Surrogate-model predictions

With ML-HSE06, we obtain for magnesium on the hafnium site beside iron on the hafnium site in baddeleyite-type HfO2 a neutral binding energy of 0.7 eV.